V5Tb3 (I4/mcm), (110) surface | ML-r²SCAN | surface energy σ: 1.33 J m-2
Bi<sub>4</sub>Rh<sub>2</sub>Se<sub>2</sub>S<sub>4</sub>O<sub>3</sub> (R-3m), sulfur-on-bismuth antisite (S<sub>Bi</sub>) | ML-r2SCAN+rVV10 with HSE06 band edges (remark: further charges may be stable) | (0/+1) donor level above the valence band: 0.44 eV
DyNi2Si2 (#139), (001) facet | an ML model of the study of adsorption in HSE06+D4 (starting from r2SCAN's structures) | adsorption energy of nitrogen from HSE06 with the D4 dispersion correction: -1.65 eV
GaAs (F-43m), Ga migration by the interstitial mechanism, charge: 3, path: the easiest | ML-r2SCAN on a learned potential's paths | barrier height for migration: 0.76 eV
Ba0.5Pb0.5Sn0.5Ti0.5O3/BaSnO3 on La0.5Bi0.5LuO3(001) | an ML model of a dielectric-dependent hybrid + spin-orbit coupling (remark: this method failed a lab check) | valence band discontinuity ΔE<sub>v</sub> (positive if higher in Ba<sub>0.5</sub>Pb<sub>0.5</sub>Sn<sub>0.5</sub>Ti<sub>0.5</sub>O<sub>3</sub>): 0.79 eV
CaTm<sub>2</sub>NiPt<sub>2</sub>S<sub>8</sub> (010) (P-1) | ML-r2SCAN+rVV10 (remark: 4f levels left out) | ionization potential (IP): 5.16 eV
amorphous Hf92Lu8 oxynitride with 38% N | ML-r2SCAN with HSE06's shift (remark: a learned potential made the glass; this method failed a lab check) | estimated Tauc gap: 3.46 eV
H6Mn2O5F3 (Cc) | ML-r2SCAN+U | ΔH<sub>f</sub>: -1.68 eV/atom